Neural-network predictions for possibly hypothetical materials (not simulated directly)

[ML-r²SCAN+rVV10 with HSE06 band edges] Fm-3m TiC(100) on Immm LiC(101) (remark: this method failed a lab check): electron injection barrier = 1.53 eV
[ML-r2SCAN] FeZrSrCaPN2H in P4/nmm, no. 129: shear modulus G = 59 GPa
[ML-r²SCAN+rVV10] Sr11H12CuS2O4 in P-1, no. 2: bulk modulus K = 47.1 GPa
[ML-r²SCANh] GeNb3(PO4)6 in R3 (remark: without LO-TO splitting): maximum zone-center phonon frequency (no LO-TO splitting) = 1251 cm^-1